Predictions of a model fitted to DFT.

When I-4 Ti3Ge(110) on P3221 SiO2(01-11) is calculated with ML-r2SCAN+rVV10 (remark: this method failed a lab check), the work of separation is 2.41 J/m2. We ran ML-r2SCAN+rVV10 on P-31c Ti3O(0001) on Fm-3m NdSb(100), fit 2 (remark: this method failed a lab check) and found that its work of separation is 2.36 J/m2.